Machine-learning estimates, not calculations

Q: What does ML-estimated HSE06 give for Cu_i–O_i in 4H-carborundum?
A: The pairing energy for neutral pair from neutral constituents (positive means attraction) is 0.89 eV.

Task: estimate the ML-predicted HSE06 result for La on Hf's site next to Mo on Hf's site in HfO2 (Pca21).
Answer: pairing energy for (La_Hf-Mo_Hf)²⁻ from La_Hf¹⁻ + Mo_Hf¹⁻ (positive means attraction) 0.05 eV